# Surrogate-model predictions for real and hypothetical materials (not calculations)

Q: What does ML-r2SCAN give for Nb3Pb on AlGaAs2(001)?
A: The energy per unit interface area is 0.48 J/m^2.

Task: estimate the ML-r2SCAN result for CoSi/GaN(0001).
Answer: energy per unit interface area 1.96 J/m^2